# Surrogate-model predictions for known or invented materials

formula	symmetry	theory	optical reflectivity R at 633 nm [%]
Pt6Ag2InSc3La8	P-4m2	ML-r2SCAN	57.1
GaFe3Y4	R-3m	ML-r2SCAN	48.3